Estimated by a model fitted to DFT

Pa-3 PdSb2(111) on P63/mmc BaAgP(0001)
functional: ML-estimated r²SCAN+rVV10
remark: this method failed a lab check: work of separation
W_sep: 1.05 J m-2

rhombohedral NaYS2 (0001) covered by cubic CeO2 (111)
functional: ML-estimated r²SCAN+rVV10
W_sep: 0.58 J m-2

orthorhombic SrCaSi (001) covered by monoclinic YTaO4 (001)
functional: ML-estimated r²SCAN+rVV10
W_sep: 0.99 J m-2

tetragonal WSi2 (001) covered by cubic Nb3Pt (100)
functional: ML-estimated r²SCAN+rVV10
W_sep: 4.47 J m-2